# Approximate values from a learned model (not first-principles results)

When the interface between VPt3 and InGaP2(001) is calculated with ML-r2SCAN with HSE06 band edges (remark: this method failed a lab check), the electron barrier is 0.85 eV.

When the interface between Ti3Pt and AlGaN2(000-1) is calculated with ML-r2SCAN with HSE06 band edges (remark: this method failed a lab check), the electron barrier is 1.53 eV.

We ran ML-r2SCAN with HSE06 band edges on the interface between Au2Bi and ZnS(110) (remark: this method failed a lab check) and found that its electron barrier is 1.65 eV.

When ScSe on ZnTe(110) is calculated with ML-r2SCAN with HSE06 band edges (remark: this method failed a lab check), the electron barrier is 1.09 eV.

We ran ML-r2SCAN with HSE06 band edges on Hf on O-terminated diamond(111) (remark: this method failed a lab check) and found that its electron barrier is 3.41 eV.

When the interface between W2B and 6H-SiC(0001) is calculated with ML-r2SCAN with HSE06 band edges (remark: this method failed a lab check), the electron barrier is 0.95 eV.

When the interface between Hf3Rh5 and 3C-SiC(001) is calculated with ML-r2SCAN with HSE06 band edges (remark: this method failed a lab check), the electron barrier is 0.71 eV.

When V3B2 on SiGe(001) is calculated with ML-r2SCAN with HSE06 band edges (remark: this method failed a lab check), the electron barrier is 0.62 eV.

We ran ML-r2SCAN with HSE06 band edges on the interface between ZrC and Ge(001) (remark: this method failed a lab check) and found that its electron barrier is 0.41 eV.

We ran ML-r2SCAN with HSE06 band edges on the interface between TaB and α-Ga2O3(11-20) (remark: this method failed a lab check) and found that its electron barrier is 0.28 eV.

We ran ML-r2SCAN with HSE06 band edges on the interface between ScRe2 and GaN(10-10) (remark: this method failed a lab check) and found that its electron barrier is 0.91 eV.

We ran ML-r2SCAN with HSE06 band edges on HfW2 on β-Ga2O3(100) (remark: this method failed a lab check) and found that its electron barrier is 0.23 eV.